intermetallic LaYIn10 (space group Pmmm) | ML-DFT (r2SCAN) | ρ0λ product: 16 ×10⁻¹⁶ Ω m²